formula	symmetry	method	onset of direct absorption at 1 per μm [eV]
WMgYNaO6	C2/m, monoclinic	ML-r2SCAN shifted to the HSE06 gap	4.94
HfB12H12	Cc, monoclinic	ML-r2SCAN shifted to the HSE06 gap	1.36
TcNiCu2O4	P-1, triclinic	ML-r2SCAN+U shifted to the HSE06 gap	2.20
Sn2VZrO7	P-1, triclinic	ML-r2SCAN+U shifted to the HSE06 gap	1.59
GaInCu2SeTe3	P1, triclinic	ML-r2SCAN shifted to the HSE06 gap	1.13
C10H8Ag3ClN2O4S2	C2/c, monoclinic	ML-r2SCAN+rVV10 shifted to the HSE06 gap	3.30
ULi2O4	P1, triclinic	ML-r2SCAN shifted to the HSE06 gap	4.14
C8H20At4N2O2Pb	C2/c, monoclinic	ML-r2SCAN shifted to the HSE06 gap with spin–orbit coupling	1.87
FrK2YbV2O8	P-3m1, trigonal	ML-r2SCAN shifted to the HSE06 gap	4.38
TaCrRh2Sn2	Pm	ML-r2SCAN shifted to the HSE06 gap	1.13
WNpO6	R-3, rhombohedral	ML-r2SCAN shifted to the HSE06 gap	3.11
V2CuTiO8	P-3, trigonal	ML-r2SCAN+U shifted to the HSE06 gap	3.23